ML-r²SCAN+rVV10 with HSE06 band edges predicts that the cubic PdCu3(110)/orthorhombic BeSiN2(010) interface (remark: this method failed a lab check) has an electron Schottky barrier of 3.79 eV.
ML-r²SCAN+rVV10 with HSE06 band edges predicts that the cubic LaPb3(110)/monoclinic Y2SiO5(20-1) interface (remark: this method failed a lab check) has an electron Schottky barrier of 1.73 eV.